# Estimates from a network trained on simulations for known or invented materials (not first-principles results)

formula  symmetry  method  shear modulus G [GPa]
LaMnNiSi2  I-4m2  ML-r2SCAN  71
tetragonal Sc2FeZn  No. 123  ML-r2SCAN  37.1